Surrogate-model predictions

Calculations on the cubic Cu₃Au(110)/hexagonal Ti₂AlC(0001) interface with ML-predicted r²SCAN+rVV10 yield a work of separation of 4 J/m².